{"formula": "amorphous Ge32Sb27Te23Se18", "xc": "ML-r2SCAN+D3", "remark": "a learned potential made the glass", "estimated gap without tail states [eV]": 1.0}
{"formula": "amorphous Al71Ga29 oxide", "xc": "ML-hybrid DFT (HSE06)", "remark": "a learned potential made the glass", "estimated gap with tail states [eV]": 4.8}
{"formula": "amorphous Si56La29Al15 oxide", "xc": "ML-DFT (r2SCAN)", "remark": "a learned potential made the glass", "estimated gap with tail states [eV]": 4.5}
{"formula": "amorphous Si–La–O–N (29.4 at.% Si, 8.3 at.% La, 44.2 at.% O and 18.1 at.% N)", "xc": "ML-DFT (r2SCAN)", "remark": "a learned potential made the glass", "estimated gap with tail states [eV]": 3.4}
{"formula": "amorphous Ti₂₉.₉Al₄.₁O₆₆", "xc": "ML-hybrid DFT (HSE06)", "remark": "a learned potential made the glass", "estimated gap with tail states [eV]": 3.8}
{"formula": "amorphous SiS (atomic ratio Si:S = 19:81)", "xc": "ML-hybrid DFT (HSE06)", "remark": "a learned potential made the glass", "estimated gap without tail states [eV]": 3.6}
{"formula": "amorphous (TiO2)0.645(La2O3)0.29(SiO2)0.065", "xc": "ML-DFT (r2SCAN)", "remark": "a learned potential made the glass", "estimated gap with tail states [eV]": 3.4}
{"formula": "amorphous Sr79Mg11La7Si3 oxide", "xc": "ML-DFT (r2SCAN)", "remark": "a learned potential made the glass", "estimated gap with tail states [eV]": 3.0}
{"formula": "amorphous Al–Sc–O–N (32 at.% Al, 11.2 at.% Sc, 40.9 at.% O and 15.9 at.% N)", "xc": "ML-hybrid DFT (HSE06)", "remark": "a learned potential made the glass", "estimated gap with tail states [eV]": 4.0}
{"formula": "amorphous Si–Ta–Mg–O–N (26.6 at.% Si, 6 at.% Ta, 2.8 at.% Mg, 51.7 at.% O and 12.9 at.% N)", "xc": "ML-DFT (r2SCAN)", "remark": "a learned potential made the glass", "estimated gap with tail states [eV]": 2.8}
{"formula": "amorphous Y–Si–Sc–O–N (26.2 at.% Y, 10.7 at.% Si, 2.8 at.% Sc, 51.3 at.% O and 9 at.% N)", "xc": "ML-DFT (r2SCAN)", "remark": "a learned potential made the glass", "estimated gap with tail states [eV]": 3.5}
{"formula": "amorphous Si₃₁.₇Mg₂.₄O₆₅.₉", "xc": "ML-DFT (r2SCAN)", "remark": "a learned potential made the glass", "estimated gap with tail states [eV]": 4.9}
{"formula": "amorphous Si83La17 oxynitride with 18% N", "xc": "ML-hybrid DFT (HSE06)", "remark": "a learned potential made the glass", "estimated gap with tail states [eV]": 4.7}
{"formula": "amorphous Mg₁₇.₁Si₁₅.₁Al₄.₈Ti₂.₈O₆₀.₂", "xc": "ML-hybrid DFT (HSE06)", "remark": "a learned potential made the glass", "estimated gap with tail states [eV]": 4.8}
{"formula": "amorphous Si52Al38Ti10 oxynitride with 24% N", "xc": "ML-hybrid DFT (HSE06)", "remark": "a learned potential made the glass", "estimated gap with tail states [eV]": 3.4}
{"formula": "amorphous GaSbS (atomic ratio Ga:Sb:S = 15:23:62)", "xc": "ML-hybrid DFT (HSE06)", "remark": "a learned potential made the glass", "estimated gap without tail states [eV]": 2.3}